Crystal, Space group, Functional, Reflectivity at 450 nm [%]
Ca2ZrRh4As3, "P-4m2, tetragonal", ML-r2SCAN meta-GGA, 45.8
Zr2MnZn, "P4/mmm, tetragonal", ML-r2SCAN meta-GGA, 48.1
Hf5Sn3S, "P63/mcm, hexagonal", ML-r2SCAN meta-GGA, 46.1
U3Mn3Zn2Ag, "P-62m, hexagonal", ML-r2SCAN meta-GGA, 56.3
Sc2Ag2Sn4Bi3, Pma2, ML-r2SCAN+rVV10, 64.6
ordered SrAu3Ga0.5Al0.5, "C2/m, monoclinic", ML-r2SCAN meta-GGA, 59.6
Sr3Ge2Bi4, "C2/m, monoclinic", ML-r2SCAN+rVV10, 48.3
Ba3Zr4Sn4Mo, "P3221, trigonal", ML-r2SCAN meta-GGA, 45.2